Estimated by a model fitted to DFT

ML-estimated r²SCAN+rVV10 gives LaGa2(10-11)/BaAgP(10-12) (remark: this method failed a lab check: work of separation) a W_sep of 1.8 J/m^2.
ML-estimated r²SCAN+rVV10 predicts that WP2(111)/Ta2Ni(110) has a W_sep of 4.5 J/m^2.
ML-estimated r²SCAN+rVV10 gives BaSnO3(100)/Ca4As2O(001) a W_sep of 1.7 J/m^2.
ML-estimated r²SCAN+rVV10 gives Pt(111)/V3Si(100) a W_sep of 5.4 J/m^2.